Within ML-r2SCAN+rVV10, the NdAsSe (100) surface (space group No. 62) is found to have a specific surface energy of 0.8 J/m². MnPt5Al2 (space group Cmmm) was studied in ML-r2SCAN, where its modulus of rigidity equals 93 GPa. Within ML-r2SCAN, CeIrIn5 (space group No. 123) is found to have a plasma energy of 3.6 eV. Within ML-r2SCAN, La6P5 (space group C2/m) is found to have an enthalpy of formation of -1.7 eV atom⁻¹. Ag16Mg7CdGe8O32 (space group No. 82) was studied in ML-r2SCANh, where its estimated electronic band gap equals 1.6 eV. Bi2Te2O7 (space group C2/m) was studied in ML-r2SCAN, where its clamped-ion dielectric permittivity ε(∞) equals 4.8. Na2SnO3 (space group No. 15) was studied in ML-r2SCAN, where its CBM effective mass equals 0.4 m_e. Within ML-r2SCAN+rVV10, IrO2(110)/monolayer MoSSe (Se side down) is found to have a work per unit area to rigidly separate the interface of 0.5 J/m². Within ML-r2SCAN+rVV10 with HSE06 band edges, Ir(111)/monolayer phosphorene (remark: this method failed a lab check) is found to have an electron injection barrier of 0.4 eV. Within an ML model of a dielectric-dependent hybrid + SOC, the interface of LaAl0.25Lu0.75O3 with Ba0.5Ca0.5Hf0.5Ti0.5O3 on a (001) Ba0.5Sr0.5TiO3 substrate (remark: this method failed a lab check) is found to have a barrier height for holes going from the first layer to the second layer of 0.8 eV. Within ML-r2SCAN with HSE06 band edges, an oxygen self-interstitial (O_{i}) in SrCa(CO3)2 (space group No. 26) (remark: further charges may be stable) is found to have a (-/0) level relative to the valence band maximum of 2.3 eV. A dilute Mg impurity in Mo was studied in ML-r2SCAN, where its solution energy relative to the elemental solute equals 0.8 eV. Within ML-r2SCAN, CoNi3AlGe3 (space group No. 6) is found to have an estimated electronic band gap of 0.0 eV. Within ML-r2SCAN, La4InSnN (space group Cmcm) is found to have an enthalpy of formation of -1.0 eV atom⁻¹. amorphous Al–Hf–O–N (29.3 at.% Al, 14.4 at.% Hf, 23.1 at.% O and 33.2 at.% N) was studied in ML-r2SCAN with HSE06's shift (remark: a learned potential made the glass; this method failed a lab check), where its estimated Tauc gap equals 3.8 eV. Within ML-r2SCAN and PBEsol+U, Sc2Te3 (space group P21/m) is found to have a clamped-ion dielectric permittivity ε(∞) of 12.